Estimated by a model fitted to DFT

According to estimated HSE, Be on W's site next to Re on W's site in 2H-WS2 (space group P63/mmc) has a binding energy (positive if they attract) (Fermi level at the valence band's top) of 0.41 eV.

According to surrogate HSE, a defect pair of aluminum-site zirconium and nitrogen at an interstitial site in alpha-alumina (space group R-3c) has a binding energy (positive if they attract) (Fermi level at the conduction band's bottom) of 0.67 eV.

According to surrogate HSE, a defect pair of aluminum-site zinc and aluminum-site zirconium in aluminum nitride (AlN) has a binding energy (positive if they attract) (Zn_Al(0) + Zr_Al(+1) → Zn_Al–Zr_Al(+1)) of 0.16 eV.

According to surrogate HSE, a defect pair of indium-site calcium and hydrogen at an interstitial site in cubic indium oxide (remark: shallow levels aren't counted) has a transition level below conduction band (+1/0) of 2.27 eV.

According to ML-predicted HSE, a defect pair of zirconium-site gallium and zirconium-site tungsten in monoclinic zirconia (remark: shallow levels aren't counted) has a transition level above valence band (+3/+2) of 0.17 eV.

According to estimated HSE, a defect pair of molybdenum-site boron and molybdenum-site phosphorus in 2H-molybdenum disulfide (remark: shallow levels aren't counted) has a transition level above valence band (-1/-2) of 0.67 eV.

At the ML-predicted r²SCAN level, C migration by the vacancy mechanism in InP (space group F-43m) (zinc-blende, on P's site, paired with a vacancy of P, charge +2) shows a migration barrier of 2.22 eV.

At the ML-HSE level, a defect pair of substitutional gallium and chlorine at an interstitial site in silicon (Si) shows a binding energy (positive if they attract) (Ga_Si(-1) + Cl_i(+1) → Ga_Si–Cl_i(0)) of 0.76 eV.

At the ML-estimated HSE level, Nb on Hf's site next to Sr on Si's site in HfSiO4 (space group I41/amd) (remark: shallow levels aren't counted) shows a transition level above valence band (-2/-3) of 5.94 eV.

At the ML-predicted HSE level, a defect pair of chlorine at an interstitial site and lithium at an interstitial site in β-gallium oxide (space group C2/m) shows a binding energy (positive if they attract) (Cl_i(-1) + Li_i(+1) → Cl_i–Li_i(0)) of 0.9 eV.

At the ML-r²SCAN level, Co migration by the vacancy mechanism in SiC (space group P63mc) (4H, on Si's site, paired with a vacancy of Si, charge +1) shows a migration barrier of 5.12 eV.

At the ML-HSE level, migration of the tin interstitial in zinc telluride (ZnTe) (net charge 0) shows a migration barrier of 0.68 eV.

At the ML-predicted HSE level, migration of the nickel interstitial in zinc oxide (ZnO) (net charge 0) shows a migration barrier of 0.75 eV.

According to ML-estimated HSE, Si on O's site next to interstitial K in hexagonal La2O3 (space group P-3m1) (remark: shallow levels aren't counted) has a transition level above valence band (-1/-3) of 5.3 eV.

According to ML-HSE, a defect pair of germanium-site gold and germanium-site tin in zinc-blende Si0.5Ge0.5 (ordered alloy structure) has a binding energy (positive if they attract) (between neutral defects) of 0.12 eV.

At the ML-estimated HSE level, N on As's site next to Na on Ga's site in zinc-blende GaAs (space group F-43m) shows a binding energy (positive if they attract) (between neutral defects) of 0.96 eV.

According to ML-estimated HSE, a defect pair of hafnium-site phosphorus and oxygen-site selenium in monoclinic hafnium oxide (space group P21/c) (remark: shallow levels aren't counted) has a transition level below conduction band (+7/+5) of 5.28 eV.

According to ML-predicted HSE, Br on As's site next to interstitial Na in zinc-blende AlAs (space group F-43m) has a binding energy (positive if they attract) (Fermi level at the valence band's top) of -0.72 eV.

At the ML-HSE level, a defect pair of boron-site titanium and lithium at an interstitial site in h-boron nitride (space group P63/mmc) shows a binding energy (positive if they attract) (Fermi level at the conduction band's bottom) of 1.45 eV.

According to ML-HSE, a defect pair of silicon-site nickel and zirconium-site zinc in zircon-type ZrSiO4 has a binding energy (positive if they attract) (Ni_Si(0) + Zn_Zr(0) → Ni_Si–Zn_Zr(0)) of 1.07 eV.

At the estimated HSE level, a defect pair of substitutional arsenic and lithium at an interstitial site in carbon (C) (space group Fd-3m) (remark: shallow levels aren't counted) shows a transition level above valence band (+2/+1) of 2.56 eV.

At the ML-predicted r²SCAN level, migration of the arsenic interstitial in lanthanum aluminate (LaAlO3) (space group R-3c) (rhombohedral, singly positive) shows a migration barrier of 1.37 eV.

According to ML-estimated HSE, a defect pair of gallium-site cadmium and gallium-site zirconium in gallium nitride (GaN) has a binding energy (positive if they attract) (Cd_Ga(0) + Zr_Ga(+1) → Cd_Ga–Zr_Ga(+1)) of 0.17 eV.

At the ML-predicted HSE level, a defect pair of substitutional gold and substitutional lithium in germanium (Ge) shows a binding energy (positive if they attract) (Au_Ge(0) + Li_Ge(-1) → Au_Ge–Li_Ge(-1)) of 1.57 eV.